Machine-learning estimates, not calculations

Formula; Space group; Case; Functional; Remark; Result
monoclinic hafnium dioxide; #14; Ti_Hf-B_Hf; ML-HSE06 hybrid DFT; -; binding energy (positive if they attract) (B_Hf(-1) + Ti_Hf(-1) → B_Hf–Ti_Hf(-2)) 0.1 eV
4H-silicon carbide; #186; Bi_C-B_Si; surrogate HSE06 hybrid DFT; shallow levels aren't counted; transition level above valence band (+1/0) 0.76 eV
alpha-stannous oxide; #129; H_i-Ba_Sn; ML-HSE06 hybrid DFT; -; binding energy (positive if they attract) (Ba_Sn(0) + H_i(+1) → Ba_Sn–H_i(+1)) 0.24 eV
θ-aluminium oxide; -; interstitial Ba (Ba_i) diffusion, +2 charge state; ML-estimated HSE06 hybrid DFT; -; migration barrier 1.26 eV
ordered Hf0.5Zr0.5O2; #7; Y_Hf-Hf_O, an ordered alloy; ML-predicted HSE06 hybrid DFT; -; binding energy (positive if they attract) (Fermi level at the conduction band's bottom) -0.06 eV
aluminum nitride; -; H_i-Mn_Al; ML-HSE06 hybrid DFT; -; binding energy (positive if they attract) (between neutral defects) 3.09 eV
IGZO; #10; Zn_Ga-Mn_Ga, an ordered alloy; ML-HSE06 hybrid DFT; -; binding energy (positive if they attract) (Mn_Ga(+1) + Zn_Ga(0) → Mn_Ga–Zn_Ga(+1)) 0.7 eV
alpha-quartz SiO2; P3221; Fe on Si's site next to interstitial Fe; estimated HSE06 hybrid DFT; shallow levels aren't counted; transition level above valence band (+2/+1) 0.06 eV
silicon; -; Cl_i-Au_Si; ML-estimated HSE06 hybrid DFT; -; binding energy (positive if they attract) (Au_Si(-1) + Cl_i(+1) → Au_Si–Cl_i(0)) 1.25 eV
bixbyite scandium(III) oxide; -; Vac_O-mediated I_O diffusion, +1 charge state; ML-HSE06 hybrid DFT; -; migration barrier 3.24 eV
diamond (C); -; Mn on C's site next to Sn on C's site; ML-estimated HSE06 hybrid DFT; -; binding energy (positive if they attract) (Fermi level at mid-gap) 0.11 eV
gallium(III) nitride; -; Li_i-Cu_i; surrogate HSE06 hybrid DFT; -; binding energy (positive if they attract) (Cu_i(+2) + Li_i(+1) → Cu_i–Li_i(+3)) -0.74 eV
tetragonal strontium titanium oxide; -; interstitial Al (Al_i) diffusion, +1 charge state; estimated r2SCAN meta-GGA; -; migration barrier 1.17 eV
hafnon (hafnium orthosilicate); -; Mn_Hf-Cu_Si; ML-HSE06 hybrid DFT; -; binding energy (positive if they attract) (Cu_Si(-3) + Mn_Hf(-2) → Cu_Si–Mn_Hf(-5)) -1.75 eV
indium(III) phosphide; -; Zn_In-Ca_In; estimated HSE06 hybrid DFT; -; binding energy (positive if they attract) (between neutral defects) 0.13 eV
zinc(II) oxide; -; Se_O-As_O; ML-predicted HSE06 hybrid DFT; shallow levels aren't counted; transition level above valence band (+3/+2) 0.14 eV